Estimates for ideal, clean interfaces

We ran ML-r2SCAN+rVV10 on P6/mmm hafnium diboride (11$\bar{2}$0) with a P6$_3$/mmc strontium(10$\bar{1}$0) overlayer and found that its ideal work of separation is 2.2 J/m2.
We ran ML-r2SCAN+rVV10 on titanium(0001) on TaN-ended ε-TaN-structured tantalum nitride (11$\bar{2}$1) (remark: this method has passed no lab check, and failed one on pairs that react) and found that its ideal work of separation is 4.3 J/m2.
We ran ML-r2SCAN+rVV10 on Li(110) on CaMoO4(112) (scheelite structure) (remark: this method failed a lab check: a work of adhesion's change between two substrates) and found that its ideal work of separation is 1.3 J/m2.
We ran ML-r2SCAN+rVV10 on I4/mmm hafnium dihydride (101) with an Ibam Ti$_6$Ge$_5$(010) overlayer and found that its ideal work of separation is 2.6 J/m2.